# Learned estimates of DFT results for real and hypothetical materials

formula; space group; functional; elastic anisotropy index Aᵁ
Mg-Cu-In compound Mg2Cu2In; P4/mbm; ML-r²SCAN; 0.48
Y-Al-Au compound Y3AlAu4; P4/mmm; ML-r²SCAN; 0.42
Cu-Ir-Rh compound CuIrRh6; I41/a; ML-r²SCAN; 0.32
C10H11ZnNO8; P-1; ML-r2SCAN+rVV10; 5.8
Ga-Co-Ni-Ru compound Ga3Co2Ni2Ru2; P4/mmm; ML-r²SCAN; 1.24
Ir2CrGa; I4/mmm; ML-r²SCAN; 0.68
Al4LaMgMnV; P-42m; ML-r²SCAN; 0.39
B2N2RhTcY2; P-4m2; ML-r²SCAN; 0.278
YGa2N3 (yttrium gallium nitride); Cmc21; ML-r²SCAN; 0.35
Ta2TlTe6 (tantalum thallium telluride); C2/m; ML-r2SCAN+rVV10; 3.0
Hf3In2Cu6Si4 (hafnium indium copper silicide); P2/m; ML-r²SCAN; 0.35
MgAl4Sb5 (magnesium aluminum antimonide); I-4; ML-r²SCAN; 1.00
IrMnO6Se; P-31c; ML-r2SCAN+U; 1.09
Nb2RhGe (niobium rhodium germanide); P21/m; ML-r²SCAN; 1.51
Au3BaRh4YZn; P3; ML-r²SCAN; 1.10
Y-Rh-Ag compound Y5RhAg4; P4/mmm; ML-r²SCAN; 0.080
Ba2Sc3W3C10 (barium scandium tungsten carbide); P3c1; ML-r²SCAN; 1.56
Fe-Ag-Ta compound Fe4AgTa5; P4/mmm; ML-r²SCAN; 0.46
Zn2Ag2S6 (zinc silver sulfide); P-1; ML-r2SCAN+rVV10; 3.0
GeLaOSn; P4/nmm; ML-r²SCAN; 1.69
AsLa6Sn; I4/mmm; ML-r²SCAN; 0.59
Zr2TaNbGe2 (zirconium tantalum niobium germanide); Immm; ML-r²SCAN; 3.1
RbTbSe2 (rubidium terbium selenide); R-3m; ML-r2SCAN+rVV10; 0.62
NiSe4Ta2Te2; C2/m; ML-r2SCAN+rVV10; 5.6